Properties predicted by machine learning for known or invented materials

ML-r2SCAN+rVV10 with HSE06 band edges run on La(001) on BaO-ended BaSnO3(001) (cubic perovskite structure) finished: electron barrier = -0.7 eV
ML-r2SCAN+rVV10 with HSE06 band edges run on 1L germanium monosulfide in contact with osmium (0001) (remark: this method failed a lab check) finished: electron barrier = 0.9 eV
ML-HSE06+SOC run on In0.3125Ga0.6875As0.3125Sb0.6875/indium phosphide heterojunction, strained to Al0.125Ga0.875As (001) (remark: this method failed a lab check) finished: electron barrier from the first layer into the second = -0.1 eV
ML-r2SCAN with HSE06 band edges run on Zr2Cu on BAs(001) (remark: this method failed a lab check) finished: electron barrier = 1.0 eV